Machine-learning estimates, not calculations

Crystal	Method	Remark	Work of separation [J/m2]
I4/mcm CuAl2(101) on R-3m RbLuS2(10-14)	ML-r²SCAN+rVV10	this method failed a lab check: work of separation	0.69
HfRu(110) deposited on Zr₃Al₃C₅(0001)	ML-r²SCAN+rVV10	-	3.03
Ni₃Sn₄(100) deposited on SrZnO₂(101)	ML-r²SCAN+rVV10	this method failed a lab check: work of separation	1.57
R3m NiS(10-11) on C2/c Nb2O5(100)	ML-r²SCAN+rVV10	this method failed a lab check: work of separation	0.92
ZrRu(110) deposited on NaF(100)	ML-r²SCAN+rVV10	this method failed a lab check: work of separation	0.9
Zr₅Si₃(0001) deposited on ZrTe₅(010)	ML-r²SCAN+rVV10	-	2.11
P6322 Ni3N(0001) on R-3m NaErS2(0001)	ML-r²SCAN+rVV10	this method failed a lab check: work of separation	0.58
Ce(111) bonded to La-terminated La₂SiO₅(010)	ML-r²SCAN+rVV10	this method failed a lab check: a work of adhesion's change between two substrates	1.42